# Approximate values from a learned model

Q: What does ML-r2SCAN give for the (10-10) surface of Sr3Sc3Sn2SbO14 (space group P321)?
A: The occupied surface-state energy relative to the VBM is 0.78 eV.

Task: estimate the ML-r2SCAN+U result for the (110) surface of GaMoO4 (space group I41md).
Answer: occupied surface-state energy relative to the VBM 0.86 eV